# Values estimated by a neural network for known or invented materials (not calculations)

Crystal & Space group & Theory & Remark & Highest zone-center phonon frequency [cm⁻¹] \\
\hline
Ra$_2$Pt$_3$O$_8$ & C2/m & ML-r2SCAN & without LO-TO splitting & 620 \\
BaAu$_2$O$_4$ & I4$_1$/a & ML-r²SCAN0 & without LO-TO splitting & 654 \\
Cu(IO$_3$)$_2$·2H$_2$O & P2$_1$/c & ML-r²SCAN+rVV10 & without LO-TO splitting & 3424 \\
SrN$_2$ (strontium pernitride) & Pa$\bar{3}$ & ML-r2SCAN & without LO-TO splitting & 1525 \\
BaYNiSe$_3$ & Cmcm & ML-r²SCAN+rVV10 & without LO-TO splitting & 237 \\
Y$_2$MgZnAg$_2$P$_4$ & P$\bar{1}$ & ML-r2SCAN & without LO-TO splitting & 345 \\
Be$_5$Cu$_6$Ag$_4$Ge$_5$Se$_{20}$ & P$\bar{1}$ & ML-r2SCAN & without LO-TO splitting & 504 \\
Na$_6$Sr$_7$Ce$_3$Sn$_2$O$_{20}$ & C2 & ML-r²SCANh & without LO-TO splitting & 602 \\